Estimated by a model fitted to DFT

| Compound | Symmetry | System | Functional | Result |
|---|---|---|---|---|
| GaN | - | Ge_Ga–W_Ga | estimated HSE | binding energy (positive = bound) for (Ge_Ga-W_Ga)^3+ formed from Ge_Ga^+ + W_Ga^2+ -0.89 eV |
| alpha-Al2O3 | - | Mn_Al–Y_Al | ML-predicted HSE | binding energy (positive = bound) for E_F at the CBM 0.44 eV |
| 3C-SiC | F-43m, #216 | As_C–B_Si | estimated HSE | binding energy (positive = bound) for (As_C-B_Si)^0 formed from As_C^+ + B_Si^- 1.64 eV |
| HfO2 | Pca21, #29 | Ag_Hf–Al_Hf | ML-HSE | binding energy (positive = bound) for (Ag_Hf-Al_Hf)^0 formed from Ag_Hf^0 + Al_Hf^0 1.24 eV |
| monoclinic ZrO2 | P21/c | In on Zr's site next to S on O's site | ML-predicted HSE | binding energy (positive = bound) for (In_Zr-S_O)^7+ formed from In_Zr^+ + S_O^6+ 1.25 eV |
| monoclinic Ga2O3 | - | Nb_Ga–S_O | ML-HSE | binding energy (positive = bound) for E_F at midgap -0.27 eV |